Predictions of a model fitted to DFT.

Calculations on the (0001) surface of Co in P63/mmc with ML-DFT-r2SCAN yield a mean in-plane tensile surface stress of 2.34 N/m.
With ML-DFT-r2SCAN, we obtain for the (0001) NaCdSb surface in P6₃/mmc a mean in-plane tensile surface stress of -0.23 N/m.